ML-r2SCAN+rVV10 with HSE06 band edges gives gallium(010) on orthorhombic perovskite-type lanthanum indate (100) an n-type Schottky barrier of 1.15 eV.

ML-HSE06 gives the (100) GaGdLa2S5 surface in Cmc2_1 (from the bulk band edges) an IP of 4.37 eV.

ML-r2SCAN+rVV10 predicts that amorphous Hf0.75Ge0.25O1.797N0.135 (remark: a learned potential made the glass) has a modulus of elasticity in tension of 132 GPa.

ML-r2SCAN+rVV10 gives amorphous As44In8Se36Te12 (remark: a learned potential made the glass) a modulus of elasticity in tension of 20.6 GPa.

ML-HSE06+SOC gives Al0.25Ga0.75As/In0.25Al0.75As on In0.3125Ga0.6875Sb(001) (remark: this method failed a lab check) a conduction band step from Al0.25Ga0.75As to In0.25Al0.75As of 0.54 eV.

ML-r2SCAN+rVV10 with HSE06 band edges predicts that the palladium(111)/ML platinum ditelluride contact (remark: this method failed a lab check) has an n-type Schottky barrier of 1.03 eV.

ML-r2SCAN gives CaY2F8 in C2/m an ε_s of 9.3.

ML-r2SCAN+rVV10 predicts that P63/mmc C(0001) on I4/mcm RbN3(001) (remark: this method failed a lab check) has an interfacial work of separation of 0.22 J/m².

ML-HSE06 predicts that amorphous Sb28Ge16As17Te30Se9 (remark: a learned potential made the glass) has a predicted energy gap excluding band tails of 1.31 eV.

ML-HSE06 gives O_i in Al2MgO4 in Fd-3m (remark: further charges may be stable) an E(0/1+) - E_VBM of 1.07 eV.

ML-r2SCAN+rVV10, quasi-harmonic to first order predicts that Tl2Ge2MoO10 in R32 has a r²SCAN orientation-averaged coefficient of linear thermal expansion at room temperature of 6.0 ×10⁻⁶ K⁻¹.

ML-r2SCAN+rVV10 predicts that the (010) TiGa5As3PbSe6 surface in Pna2_1 has an IP of 5.37 eV.

ML-r2SCAN+rVV10 predicts that YBaSe2 in R-3m has a shear elastic modulus of 34.6 GPa.

ML-r2SCAN predicts that a neutral O vacancy in CrMo2O8 in P-3m1 (O-rich) has an E_form of 2.19 eV.

ML-r2SCAN gives ZnTi3Zr13C15 in Pm a plasma energy of 2.96 eV.

ML-r2SCAN predicts that Pt3Rh4Ir2 in C2/m has a plasma energy of 6.53 eV.

ML-r2SCAN predicts that the (010) surface of LaIn3O6 in P21/m (from the bulk band edges) has an IP of 6.51 eV.

ML-r2SCAN+rVV10 predicts that a potassium peroxide (010)/copper diselenide (101) stack (remark: this method failed a lab check) has an interfacial work of separation of 0.53 J/m².

ML-r2SCAN+U gives La4GdO7 in Cm a shear elastic modulus of 42.8 GPa.

ML-r2SCAN+rVV10 predicts that CuSe6Br2 in P-1 has an effective mass of electrons of 4.4 m0.

ML-r2SCAN predicts that BiHfNa2O6 in I4/m has a predicted E_g of 0.00 eV.

ML-HSE06+SOC predicts that the InxAl1−xN (x = 0.0625)/MgxZn1−xO (x = 0.3125) heterojunction, (0001) orientation, at the in-plane lattice constant of ZnO (remark: this method failed a lab check) has a valence band step from Mg0.3125Zn0.6875O to In0.0625Al0.9375N of -0.20 eV.

ML-r2SCAN+rVV10 with HSE06 band edges predicts that the bismuth selenide (0001)/aluminum tetraoxycarbide (010) heterointerface has a valence band step from Al4CO4 to Bi2Se3 of 2.17 eV.

ML-HSE06+SOC predicts that MgS0.9375Te0.0625/CdS on Zn0.875Cd0.125Se(001) (remark: this method failed a lab check) has a valence band step from CdS to MgS0.9375Te0.0625 of -0.18 eV.